Surrogate-model predictions

formula	method	remark	W_sep [J/m2]
orthorhombic calcium orthogermanate (100)/tetragonal barium trisulfide (101)	surrogate r2SCAN+rVV10	-	0.7
cubic thorium mononitride (111)/orthorhombic chromium monoboride (111)	surrogate r2SCAN+rVV10	-	3.9
film of palladium(111) on palladium silicide (10−11)	surrogate r2SCAN+rVV10	this method has passed no lab check, and failed one on pairs that react	3.3
Y(0001) on LaInO3(001) (orthorhombic perovskite structure)	surrogate r2SCAN+rVV10	this method failed a lab check: a work of adhesion's change between two substrates	4.1
cubic rhodium silicide (100)/cubic manganese sulfide (100)	surrogate r2SCAN+rVV10	this method failed a lab check: work of separation	1.1
hexagonal ruthenium(0001)/cubic lithium iodide (100)	surrogate r2SCAN+rVV10	this method failed a lab check: work of separation	0.7
cubic Co2MnAl(111)/hexagonal hafnium diboride (11-20)	surrogate r2SCAN+rVV10	-	4.7
rhombohedral HgIn(11-20)/cubic barium zirconate (100)	surrogate r2SCAN+rVV10	this method failed a lab check: work of separation	0.7
trigonal aluminum phosphate (0001)/trigonal BaMg2Sb2(0001)	surrogate r2SCAN+rVV10	-	1.7
cubic YIr2(110)/cubic platinum(110)	surrogate r2SCAN+rVV10	-	4.4
tantalum nitride (11-20) (P-62m)/orthorhombic CaAg(010)	surrogate r2SCAN+rVV10	-	1.9
Pm-3m TbZn(110) on I4/mcm CoSn2(101)	surrogate r2SCAN+rVV10	-	2.1